Calculated results with some random noise added

θ-Al2O3 (C2/m), V_Al-V_O pair by approximate HSE06 => E_B (neutral) 7.37 eV
Hf0.5Zr0.5O2 in hafnia's polar orthorhombic form, with Hf and Zr in alternate (001) planes, Sc on Hf's site next to Sr on Hf's site by approximate HSE06 (remark: the host may rearrange around Sc_Hf–Sr_Hf(+1)) => +1/0 thermodynamic level (from VBM) 0.46 eV